| crystal | method | remark | electron Schottky barrier [eV] |
|---|---|---|---|
| ScNi on top of SiGe (100) | ML-r2SCAN with HSE06 band edges | this method failed a lab check | 0.33 |
| TaRh$_3$ on top of Ge (110) | ML-r2SCAN with HSE06 band edges | this method failed a lab check | 0.58 |
| PtAl$_2$ on top of F-terminated diamond (100) | ML-r2SCAN with HSE06 band edges | this method failed a lab check | 0.99 |
| CaSi on top of diamond (111) | ML-r2SCAN with HSE06 band edges | this method failed a lab check | 3.92 |